Machine-learning estimates, not calculations

## TaC(100) [Fm-3m]/Ni2In3(10-10) [P-3m1]
estimated r2SCAN+rVV10 results
work of separation: 2.15 J/m²